SrTm2S4 (Pnma) was studied in ML-r2SCAN+rVV10 (remark: without LO-TO splitting), where its highest zone-center phonon frequency equals 348 cm-1.

the NbSe2/MoSSe monolayer (S side down) junction was studied in ML-r2SCAN+rVV10, where its unrelaxed work of separation equals 0.31 J/m².

Within ML-r2SCAN, Hf6Mg3Ti11Co2N16 (Cmmm) is found to have a phonon-limited resistivity at 300 K of 55 μΩ cm.

Within ML-r2SCAN, monoclinic Au2S3U (C2/m) is found to have a mean electron effective mass of 4.1 m_e.

Within ML-PBEsol+SOC, AlIr2Sb (Fm-3m) is found to have a phonon-limited resistivity at 300 K of 33.2 μΩ cm.

O in Cu at 700 K was studied in ML-r2SCAN, where its free energy of segregation to grain boundaries equals -0.82 eV.

Zinc-site scandium (Sc_Zn) in tetragonal AlN4PZn2 (I-4) was studied in ML-HSE06 (remark: further charges may be stable), where its transition level above valence band (+1/0) equals 4.08 eV.

Within ML-r2SCAN+D3, a-Ga–Ge–Sb (11 at.% Ga, 10 at.% Ge and 79 at.% Sb) (remark: a learned potential made the glass) is found to have a formation energy of -0.05 eV/atom.

a stack of two Sr2Ga2S5 monolayers was studied in ML-r2SCAN+rVV10 (remark: this method failed a lab check), where its work of separation equals 0.316 J/m².

the WS2 monolayer/a-Ta0.8Ti0.2O2.4 interface was studied in ML-r2SCAN with hybrid band edges (remark: a learned potential made the glass; this method failed a lab check), where its electron barrier equals 0.51 eV.

orthorhombic Sb4Zn3 (Fdd2) was studied in ML-r2SCAN+rVV10, where its plasma frequency equals 2.70 eV.

Within ML-r2SCAN, a dilute Dy solute in Zr (Im-3m) is found to have a heat of solution from its element of 0.41 eV.

Within ML-r2SCAN+rVV10, the monoclinic RuSb4Zr (001) surface (Cm) is found to have a surface energy of 0.98 J/m2.

Cu(111) on La2SiO5(−101) (X1 oxyorthosilicate structure) was studied in ML-r2SCAN+rVV10 with HSE06 band edges, where its electron barrier equals 2.84 eV.

Within ML-r2SCAN+rVV10, monoclinic BaCs2Se4Th (P2/m) is found to have a mean electron effective mass of 0.68 m_e.

Pm-3m PrCd(110) on Fm-3m LaP(100) was studied in ML-r2SCAN+rVV10 with HSE06 band edges (remark: this method failed a lab check; 4f levels left out), where its electron barrier equals -0.50 eV.